Estimates for ideal, clean interfaces

Within ML-estimated r2SCAN+rVV10, an α-Co2Si(100)/tetragonal Hf3Si2(100) stack is found to have a work of separation of 6 J/m².
an orthorhombic CoB(001)/tetragonal InBi(001) stack was studied in ML-estimated r2SCAN+rVV10, where its work of separation equals 1.35 J/m².
a tetragonal SrNb4O6(001)/monoclinic Ga2O3(100) stack was studied in ML-estimated r2SCAN+rVV10 (remark: this method failed a lab check: work of separation), where its work of separation equals 1.55 J/m².
a rhombohedral LaAlO3(10-14)/cubic AlP(110) stack was studied in ML-estimated r2SCAN+rVV10, where its work of separation equals 2.45 J/m².
Within ML-estimated r2SCAN+rVV10, Fd-3m PrMg2(110) on Pnnm PtGe2(110) is found to have a work of separation of 2.67 J/m².
Within ML-estimated r2SCAN+rVV10, a HfO2(011) (Pbca)/monoclinic HfS3(001) stack is found to have a work of separation of 0.44 J/m².
Within ML-estimated r2SCAN+rVV10, an antifluorite Na2O(111)/ε-GaSe(0001) stack is found to have a work of separation of 0.29 J/m².
a hexagonal LaGa2(10-12)/cubic ZnSe2(100) stack was studied in ML-estimated r2SCAN+rVV10 (remark: this method failed a lab check: work of separation), where its work of separation equals 2.91 J/m².
Within ML-estimated r2SCAN+rVV10, a fcc Cu(111)/rhombohedral CuInO2(01-12) stack (remark: this method failed a lab check: work of separation) is found to have a work of separation of 1.46 J/m².
Within ML-estimated r2SCAN+rVV10, a hexagonal MoP(10-11)/orthorhombic InOF(101) stack (remark: this method failed a lab check: work of separation) is found to have a work of separation of 1.63 J/m².
Within ML-estimated r2SCAN+rVV10, a hexagonal TaS2(0001)/tetragonal InGaP2(112) [zincblende (110)] stack (remark: this method failed a lab check: work of separation) is found to have a work of separation of 0.44 J/m².
a δ-TaNi3(001)/hexagonal Cr2AlC(0001) stack was studied in ML-estimated r2SCAN+rVV10, where its work of separation equals 5.31 J/m².
a hexagonal MoP(10-11)/bcc Cr(110) stack was studied in ML-estimated r2SCAN+rVV10, where its work of separation equals 4.12 J/m².
Within ML-estimated r2SCAN+rVV10, P42/mnm RuO2(100) on Fm-3m TbTe(100) is found to have a work of separation of 3.09 J/m².
Within ML-estimated r2SCAN+rVV10, a cubic TaN(100)/half-Heusler HoNiSb(110) stack (remark: this method failed a lab check: work of separation) is found to have a work of separation of 1.84 J/m².
Within ML-estimated r2SCAN+rVV10, a cubic NaCl(100)/rhombohedral NdAlO3(01-12) stack is found to have a work of separation of 0.68 J/m².
a tetragonal SrNb4O6(001)/hexagonal VB2(10-12) stack was studied in ML-estimated r2SCAN+rVV10, where its work of separation equals 2.77 J/m².
a tetragonal SrHBr(001)/tetragonal TbPO4(110) stack was studied in ML-estimated r2SCAN+rVV10, where its work of separation equals 0.38 J/m².
a monoclinic InTaO4(010)/orthorhombic Na2PtO2(011) stack was studied in ML-estimated r2SCAN+rVV10, where its work of separation equals 1.23 J/m².
Within ML-estimated r2SCAN+rVV10, Pm-3m ScPd3(110) on R3m NiS(11-20) is found to have a work of separation of 2.42 J/m².
Within ML-estimated r2SCAN+rVV10, a tetragonal CuAu(001)/rhombohedral Zr3O(0001) stack is found to have a work of separation of 4.02 J/m².
a 3C-Ag(100)/hexagonal Ru7B3(10-10) stack was studied in ML-estimated r2SCAN+rVV10, where its work of separation equals 2.81 J/m².
a Cu3Au-type HfIr3(100)/B2 HoHg(110) stack was studied in ML-estimated r2SCAN+rVV10, where its work of separation equals 3.99 J/m².
a hexagonal Tm(0001)/orthorhombic Nb2C(100) stack was studied in ML-estimated r2SCAN+rVV10, where its work of separation equals 3.52 J/m².
Within ML-estimated r2SCAN+rVV10, a cubic LaCd(100)/rhombohedral La4Ti3O12(10-14) stack (remark: this method failed a lab check: work of separation) is found to have a work of separation of 1.71 J/m².
Im-3m Ta(110) on I4/mmm Bi2O2Te(103) was studied in ML-estimated r2SCAN+rVV10 (remark: this method failed a lab check: work of separation), where its work of separation equals 3.1 J/m².
a tetragonal Y2Ge2O7(001)/orthorhombic InOF(011) stack was studied in ML-estimated r2SCAN+rVV10, where its work of separation equals 1.74 J/m².
Within ML-estimated r2SCAN+rVV10, a CrSi2-type NbGe2(10-10)/tetragonal CuGaSe2(101) stack (remark: this method failed a lab check: work of separation) is found to have a work of separation of 1.31 J/m².
a monoclinic NbAs2(10-1)/body-centered cubic Mo(110) stack was studied in ML-estimated r2SCAN+rVV10, where its work of separation equals 3.1 J/m².
an orthorhombic MgTe2O5(001)/pyrochlore Lu2Sn2O7(110) stack was studied in ML-estimated r2SCAN+rVV10, where its work of separation equals 0.76 J/m².
a monoclinic Ir4Si5(001)/tetragonal Ba2CaWO6(110) stack was studied in ML-estimated r2SCAN+rVV10 (remark: this method failed a lab check: work of separation), where its work of separation equals 1.81 J/m².
a L12 Ni3Si(100)/face-centered cubic Pd(100) stack was studied in ML-estimated r2SCAN+rVV10, where its work of separation equals 4.62 J/m².